ML estimates for known or invented materials (not simulated directly)

With ML-DFT (r2SCAN), we obtain for orthorhombic Cu10ScY (Pmmm) an electrical resistivity times electron MFP of 10.3 ×10⁻¹⁶ Ω m².
Calculations on tetragonal In3NbRh4 (I4/mmm) with ML-DFT (r2SCAN) yield an electrical resistivity times electron MFP of 23.3 ×10⁻¹⁶ Ω m².
Calculations on monoclinic Ag9Ga2Li6Si3 (Cm) with ML-DFT (r2SCAN) yield an electrical resistivity times electron MFP of 17.8 ×10⁻¹⁶ Ω m².
Calculations on orthorhombic CoCu2La3S8 (Pmna) with ML-DFT (r2SCAN) yield an electrical resistivity times electron MFP of 50.1 ×10⁻¹⁶ Ω m².
Calculations on orthorhombic CuO3Pt (Cmmm) with ML-r²SCAN+U yield an electrical resistivity times electron MFP of 69 ×10⁻¹⁶ Ω m².
Calculations on orthorhombic Ag7Al8SrTa4 (Immm) with ML-DFT (r2SCAN) yield an electrical resistivity times electron MFP of 23.8 ×10⁻¹⁶ Ω m².
With ML-r²SCAN+rVV10, we obtain for tetragonal AgSe2Sr (P4/nmm) an electrical resistivity times electron MFP of 30.2 ×10⁻¹⁶ Ω m².
Calculations on Sc14IrRh10Au4 (I4/mmm) with ML-DFT (r2SCAN) yield an electrical resistivity times electron MFP of 15.9 ×10⁻¹⁶ Ω m².
Calculations on orthorhombic Fe15GaIn8Pt9Sn6 (Cmce) with ML-DFT (r2SCAN) yield an electrical resistivity times electron MFP of 22.0 ×10⁻¹⁶ Ω m².
With ML-DFT (r2SCAN), we obtain for tetragonal Al12Au5Cs4In3Zn2 (P4) an electrical resistivity times electron MFP of 35.0 ×10⁻¹⁶ Ω m².
With ML-DFT (r2SCAN), we obtain for tetragonal Ga2PtRu (P4/mmm) an electrical resistivity times electron MFP of 15.6 ×10⁻¹⁶ Ω m².
With ML-DFT (r2SCAN), we obtain for monoclinic Mo8Os15Ta12 (Cm) an electrical resistivity times electron MFP of 17.6 ×10⁻¹⁶ Ω m².
With ML-DFT (r2SCAN), we obtain for hexagonal Ga5Rh4Sn3Sr7 (P-6m2) an electrical resistivity times electron MFP of 30.5 ×10⁻¹⁶ Ω m².
Calculations on Mn3Ga3Ni2Pd8 (Fddd) with ML-DFT (r2SCAN) yield an electrical resistivity times electron MFP of 16.3 ×10⁻¹⁶ Ω m².
With ML-DFT (r2SCAN), we obtain for monoclinic Co4Ga6Sr4Zn (C2/m) an electrical resistivity times electron MFP of 34.9 ×10⁻¹⁶ Ω m².
Calculations on ScOsSi3 (I4mm) with ML-DFT (r2SCAN) yield an electrical resistivity times electron MFP of 16.4 ×10⁻¹⁶ Ω m².